Estimates for ideal, clean interfaces

| Crystal | Functional | Remark | Result |
|---|---|---|---|
| Pmn21 Cu2MgSiS4(010) on Pnma BiCuS2(001) | ML-predicted r2SCAN+rVV10 | - | work of separation per unit area 0.79 J/m^2 |
| W2B(101) [I4/mcm] on YbIn(100) [Pm-3m] | ML-predicted r2SCAN+rVV10 | - | work of separation per unit area 3.23 J/m^2 |
| Ir(100) [Fm-3m] on NbGa3(101) [I4/mmm] | ML-predicted r2SCAN+rVV10 | - | work of separation per unit area 4.7 J/m^2 |
| Ti2N(210) [P4_2/mnm] on ScS(100) [Fm-3m] | ML-predicted r2SCAN+rVV10 | - | work of separation per unit area 1.79 J/m^2 |
| Pm-3m TmTl(110) on Fd-3m YPt2(110) | ML-predicted r2SCAN+rVV10 | - | work of separation per unit area 3.05 J/m^2 |
| TaB(001) [Cmcm] on W(110) [Im-3m] | ML-predicted r2SCAN+rVV10 | - | work of separation per unit area 5.54 J/m^2 |
| LaCd(100) [Pm-3m] on K(100) [Im-3m] | ML-predicted r2SCAN+rVV10 | - | work of separation per unit area 0.73 J/m^2 |
| Cu(110) [Fm-3m] on Ba3SnO(110) [Pm-3m] | ML-predicted r2SCAN+rVV10 | - | work of separation per unit area 1.3 J/m^2 |
| Cu2S(101) [P4_32_12] on Sb2Se3(100) [Pnma] | ML-predicted r2SCAN+rVV10 | - | work of separation per unit area 0.52 J/m^2 |
| MgSe2(100) [Pa-3] on ZnS(110) [F-43m] | ML-predicted r2SCAN+rVV10 | - | work of separation per unit area 0.39 J/m^2 |
| Pd3Sn(111) [Pm-3m] on SrCu2O2(100) [I4_1/amd] | ML-predicted r2SCAN+rVV10 | this method failed a lab check: work of separation | work of separation per unit area 1.42 J/m^2 |
| Pm-3m ThRh3(100) on R-3m Cs2O(10-14) | ML-predicted r2SCAN+rVV10 | this method failed a lab check: work of separation | work of separation per unit area 1.39 J/m^2 |
| Ir(110) [Fm-3m] on PtO2(010) [Pnnm] | ML-predicted r2SCAN+rVV10 | this method failed a lab check: work of separation | work of separation per unit area 3.4 J/m^2 |
| Ti5Si3(10-10) [P6_3/mcm] on Ta2Se(001) [P4/nmm] | ML-predicted r2SCAN+rVV10 | - | work of separation per unit area 1.99 J/m^2 |
| Al3Sc(111) coating on LiAlO2(100) | ML-predicted r2SCAN+rVV10 | this method failed a lab check: a work of adhesion's change between two substrates | interface separation energy 0.78 J/m^2 |
| Ir(001) coating on Ti-terminated Ti2SC(0001) | ML-predicted r2SCAN+rVV10 | this method has passed no lab check, and failed one on pairs that react | interface separation energy 6.68 J/m^2 |
| Be(0001) on Ca-ended CaSnO3(010) (orthorhombic perovskite structure) | ML-predicted r2SCAN+rVV10 | this method failed a lab check: a work of adhesion's change between two substrates | interface separation energy 1.48 J/m^2 |
| Cmcm ScSi(010) on Pm-3m Ba3SnO(110) | ML-predicted r2SCAN+rVV10 | - | work of separation per unit area 0.68 J/m^2 |
| Zr5Ge3(10-10) [P6_3/mcm] on BaSnO3(110) [Pm-3m] | ML-predicted r2SCAN+rVV10 | this method failed a lab check: work of separation | work of separation per unit area 3.49 J/m^2 |
| PdS(110) [P4_2/m] on Ca3SiO(100) [Pnma] | ML-predicted r2SCAN+rVV10 | - | work of separation per unit area 2.11 J/m^2 |
| TaIr3(111) [Pm-3m] on Pd2Si(11-21) [P-62m] | ML-predicted r2SCAN+rVV10 | - | work of separation per unit area 4.23 J/m^2 |
| YbIn(111) [Pm-3m] on Ti2O(01-11) [P-3m1] | ML-predicted r2SCAN+rVV10 | - | work of separation per unit area 2.22 J/m^2 |
| Ti(0001) coating on Mo-terminated Mo3Si(001) | ML-predicted r2SCAN+rVV10 | this method has passed no lab check, and failed one on pairs that react | interface separation energy 4.75 J/m^2 |
| RuAl(110) [Pm-3m] on MoN(10-10) [P6_3mc] | ML-predicted r2SCAN+rVV10 | - | work of separation per unit area 3.98 J/m^2 |
| Ni(111) on SiO2(001) (α-cristobalite structure) | ML-predicted r2SCAN+rVV10 | this method failed a lab check: a work of adhesion's change between two substrates | interface separation energy 1.92 J/m^2 |
| Pm-3m FeNi3(110) on I4/mmm Sm2O2Te(103) | ML-predicted r2SCAN+rVV10 | this method failed a lab check: work of separation | work of separation per unit area 1.95 J/m^2 |
| Nb3Te(111) [Pm-3n] on MgPSe3(0001) [R-3] | ML-predicted r2SCAN+rVV10 | this method failed a lab check: work of separation | work of separation per unit area 2.14 J/m^2 |
| LiO(10-12) [P6_3/mmc] on NaBr(100) [Fm-3m] | ML-predicted r2SCAN+rVV10 | - | work of separation per unit area 0.64 J/m^2 |
| Pt5Se4(001) [P2_1/c] on V2GaC(0001) [P6_3/mmc] | ML-predicted r2SCAN+rVV10 | - | work of separation per unit area 3.38 J/m^2 |
| CaTi2O4(001) [Cmcm] on SrO2(001) [I4/mmm] | ML-predicted r2SCAN+rVV10 | this method failed a lab check: work of separation | work of separation per unit area 1.24 J/m^2 |
| R-3c Zr3O(10-11) on Fm-3m Cu(110) | ML-predicted r2SCAN+rVV10 | - | work of separation per unit area 3.39 J/m^2 |
| Ti2C(100) [Fd-3m] on Na(100) [Im-3m] | ML-predicted r2SCAN+rVV10 | - | work of separation per unit area 0.89 J/m^2 |